Students should remember that Sr$_{3}$FeClO$_{4}$ has an ML-estimated highest phonon frequency of 673 cm⁻¹.
RT ML-estimated highest phonon frequency ω_max of K$_{1.95}$Rb$_{0.05}$SrC$_{2}$O$_{6}$: 1445 cm-1
Furthermore, GaClO exhibits an ML-estimated highest phonon frequency of 801 cm⁻¹.